Estimated by a model fitted to DFT

* tetragonal Pb2ZrTiO6(100) [perovskite (110)] with a cubic CdTe(110) overlayer: ML-predicted r2SCAN+rVV10 work of separation 0.68 J m⁻²
* P213 FeSi(100) on P-3m1 MgCl2(0001): ML-predicted r2SCAN+rVV10 work of separation 0.34 J m⁻²